formula; space group; system; functional; remark; result
ZrCo (zirconium cobalt); Pm-3m, no. 221; (110) surface; ML-r2SCAN; -; work function 3.87 eV
P-62m Pd2Si(10-10) on Pnma CaSnO3(001), fit 2; -; -; ML-r²SCAN+rVV10 with HSE06 band edges; this method failed a lab check; electron barrier 0.65 eV